1. NiSr2Al6 (space group Immm): ML-DFT (r2SCAN) states at the Fermi level 0.411 per eV per atom
2. hexagonal LaRh5 (space group #191): ML-DFT (r2SCAN) interband ε2 (0.75 eV) 72